* Rb3Mg4Zn8P9 [Cc], (001) surface, from the bulk band edges: ML-r²SCAN+rVV10 electron affinity 1.00 eV